Surrogate-model predictions

monoclinic HfO2, substitutional tungsten on the hafnium sublattice next to a C_i interstitial; estimated HSE06; charge-conserving binding energy for W_Hf(+2) + C_i(+2) → W_Hf–C_i(+4): 0.15 eV
SiC [P63mc], Sr_C–V_C complex, q = +2, 4H; estimated HSE06; diffusion barrier: 4.97 eV
wurtzite GaN, Mo atom occupying a Ga site next to a N vacancy; estimated HSE06; pair binding energy for a Fermi level at mid-gap: 0.21 eV
Al2O3 [R-3c], As migration by the interstitial mechanism, corundum, charge +3; estimated HSE06; activation energy for migration: 3.02 eV